ML estimates (not simulated directly)

compound  symmetry  system  theory  remark  result
MgS0.3125Te0.6875/CdS on MgS0.3125Te0.6875(001)  -  -  ML-HSE06 with spin–orbit coupling  this method failed a lab check  barrier height for electrons going from MgS0.3125Te0.6875 to CdS -1.43 eV
tetragonal In31CrO32  I4mm, No. 107  -  ML-r²SCAN  -  bulk modulus B0 95 GPa
orthorhombic Ga3Se4  Pnma, No. 62  -  ML-r²SCAN  -  hole mass 1.66 m₀
AlSb/In0.0625Al0.6875Ga0.25As0.1875Sb0.8125 heterojunction, (001) orientation, at the in-plane lattice constant of GaSb  -  -  ML-HSE06 with spin–orbit coupling  this method failed a lab check  barrier height for holes going from AlSb to In0.0625Al0.6875Ga0.25As0.1875Sb0.8125 -0.06 eV
OsP2(001) with a MgMoN2(0001) overlayer  -  -  ML-r2SCAN+rVV10 with HSE06 band edges  -  barrier height for holes going from MgMoN2 to OsP2 0.81 eV
tetragonal PtSeCl  P4_2/mmc, No. 131  -  ML-r²SCAN  -  bulk modulus B0 47.0 GPa
triclinic Ca3MgMoW5N11  P1, No. 1  -  ML-r²SCAN  -  bulk modulus B0 226 GPa
cubic HfOSe  P2_13, No. 198  -  ML-GW (G0W0 from r2SCAN)  -  predicted VBM–CBM gap 3.77 eV
tetragonal ZrNi2Mo2BrCl5O6  P4/nmm, No. 129  -  ML-HSE06  -  predicted VBM–CBM gap 2.29 eV
orthorhombic AcFePa2O8  Cmmm, No. 65  -  ML-r²SCAN  -  electron effective mass m* 15.7 m₀
B0.36Si0.34Al0.3OxNy glass (N/(N+O) = 0.36)  -  -  ML-r2SCAN+rVV10  a learned potential made the glass  Young's modulus E 117 GPa
Zr2V3Fe  Cmmm  (100) surface  ML-r²SCAN  -  work function 3.80 eV
Sb(0001) on top of BaO-terminated BaSnO3(001)  -  -  ML-r2SCAN+rVV10 with HSE06 band edges  -  n-type Schottky barrier height 0.62 eV
tetragonal Ag2CdGeS4  I-42m, No. 121  substitutional vanadium on the germanium site  ML-HSE06  further charges may be stable  (0/1-) charge transition level above the VBM 1.07 eV
monoclinic BaScBSe4  P2_1/m, No. 11  -  ML-r2SCAN+rVV10  -  hole mass 0.62 m₀
triclinic SrGe2As2F18  P-1, No. 2  -  ML-HSE06  -  predicted VBM–CBM gap 6.70 eV